Machine-learning estimates, not calculations

a bcc Ta(100)/cubic TiW(111) [bcc (111)] junction was studied in ML-r2SCAN+rVV10, where its ideal work of separation (W_sep) equals 4.8 J/m2.
a cubic AcH2(111)/cubic LaPt2(111) junction was studied in ML-r2SCAN+rVV10, where its ideal work of separation (W_sep) equals 1.71 J/m2.
Within ML-r2SCAN+rVV10, a matlockite-type PbBrF(001)/orthorhombic Ag2SO4(001) junction is found to have an ideal work of separation (W_sep) of 0.42 J/m2.
Within ML-r2SCAN+rVV10, a cubic VH2(111)/fluorite-type NiSi2(110) junction is found to have an ideal work of separation (W_sep) of 2.06 J/m2.
Within ML-r2SCAN+rVV10, Pnma Ni2Si(100) on P6/mmm LaZn5(0001) is found to have an ideal work of separation (W_sep) of 3.34 J/m2.
Within ML-r2SCAN+rVV10, R-3m PtCoO2(01-12) on I41md NbAs(101) is found to have an ideal work of separation (W_sep) of 2.66 J/m2.
a tetragonal V3B2(110)/cubic K2O(111) junction was studied in ML-r2SCAN+rVV10 (remark: this method failed a lab check: work of separation), where its ideal work of separation (W_sep) equals 1.89 J/m2.
Within ML-r2SCAN+rVV10, a hexagonal Cr2AlC(0001)/orthorhombic InGaN2(010) [wurtzite (10-10)] junction (remark: this method failed a lab check: work of separation) is found to have an ideal work of separation (W_sep) of 3.15 J/m2.
a cubic BP(110)/cubic Xe(100) junction was studied in ML-r2SCAN+rVV10, where its ideal work of separation (W_sep) equals 0.16 J/m2.
Pm-3m MgAg(110) on C2/m Sc2Si2O7(010) was studied in ML-r2SCAN+rVV10 (remark: this method failed a lab check: work of separation), where its ideal work of separation (W_sep) equals 1.1 J/m2.
an AuCu3-type TmIn3(110)/body-centered tetragonal In(101) junction was studied in ML-r2SCAN+rVV10, where its ideal work of separation (W_sep) equals 1.44 J/m2.
Within ML-r2SCAN+rVV10, a monoclinic MoO2(10-1)/cubic Rb2Se(111) junction (remark: this method failed a lab check: work of separation) is found to have an ideal work of separation (W_sep) of 0.5 J/m2.
an orthorhombic BaPd(010)/fluorite-type NiSi2(111) junction was studied in ML-r2SCAN+rVV10, where its ideal work of separation (W_sep) equals 1.62 J/m2.
an orthorhombic SrRuO3(010)/cubic LiBr(100) junction was studied in ML-r2SCAN+rVV10 (remark: this method failed a lab check: work of separation), where its ideal work of separation (W_sep) equals 1.15 J/m2.
the K(110)–NiSi2(111) (fluorite type) interface was studied in ML-r2SCAN+rVV10 (remark: this method has passed no lab check, and failed one on pairs that react), where its separation work equals 1.16 J/m2.
the Sc(0001)–NaTaO3(010) (orthorhombic perovskite type) interface was studied in ML-r2SCAN+rVV10 (remark: this method failed a lab check: a work of adhesion's change between two substrates), where its separation work equals 1.32 J/m2.
Within ML-r2SCAN+rVV10, P63/mmc Ti2GaC(10-10) on Pnma NiSi(001) is found to have an ideal work of separation (W_sep) of 2.59 J/m2.
Within ML-r2SCAN+rVV10, P4/nmm TaMoN(001) on P63/mmc Ti3SiC2(0001) is found to have an ideal work of separation (W_sep) of 3.58 J/m2.
Within ML-r2SCAN+rVV10, a fcc Co(110)/AlB2-type YSi2(11-20) junction is found to have an ideal work of separation (W_sep) of 3.46 J/m2.
Within ML-r2SCAN+rVV10, a cubic CaS(100)/fluorite CaF2(111) junction is found to have an ideal work of separation (W_sep) of 0.42 J/m2.
an AlB2-type YSi2(11-20)/rhombohedral Sr3P2O8(01-12) junction was studied in ML-r2SCAN+rVV10 (remark: this method failed a lab check: work of separation), where its ideal work of separation (W_sep) equals 0.81 J/m2.
a trigonal Mg4Ta2O9(0001)/antifluorite Na2Te(111) junction was studied in ML-r2SCAN+rVV10, where its ideal work of separation (W_sep) equals 1.27 J/m2.
Pnma ZrPtGe(101) on Fm-3m PaAs(100) was studied in ML-r2SCAN+rVV10, where its ideal work of separation (W_sep) equals 2.13 J/m2.
Pm-3m LaMg(110) on Cmcm AgCuS(110) was studied in ML-r2SCAN+rVV10 (remark: this method failed a lab check: work of separation), where its ideal work of separation (W_sep) equals 2.18 J/m2.